# Approximate values from a learned model for materials that may not exist (not simulated directly)

amorphous Hf43Si32C25 oxynitride with 14% N by ML-r2SCAN with HSE06's shift (remark: a learned potential made the glass; this method failed a lab check) → estimated Tauc optical gap 4.6 eV
amorphous GeSiSe (atomic ratio Ge:Si:Se = 19:42:39) by ML-r2SCAN with HSE06's shift (remark: a learned potential made the glass; this method failed a lab check) → estimated Tauc optical gap 1.3 eV
amorphous As8Se76Te16 by ML-r2SCAN with HSE06's shift (remark: a learned potential made the glass; this method failed a lab check) → estimated Tauc optical gap 1.1 eV
amorphous Al60Si30Ta10 oxide by ML-r2SCAN with HSE06's shift (remark: a learned potential made the glass; this method failed a lab check) → estimated Tauc optical gap 5.4 eV
amorphous Zr60P40 oxynitride with 9% N by ML-r2SCAN with HSE06's shift (remark: a learned potential made the glass; this method failed a lab check) → estimated Tauc optical gap 4.6 eV
amorphous B23.3Nb8.6Zr3.9O64.2 by ML-r2SCAN with HSE06's shift (remark: a learned potential made the glass; this method failed a lab check) → estimated Tauc optical gap 4.6 eV
amorphous Te25.1Ba12.4O62.5 by ML-r2SCAN with HSE06's shift (remark: a learned potential made the glass; this method failed a lab check) → estimated Tauc optical gap 3.8 eV
amorphous Ga28Ge11Se61 by ML-r2SCAN with HSE06's shift (remark: a learned potential made the glass; this method failed a lab check) → estimated Tauc optical gap 1.7 eV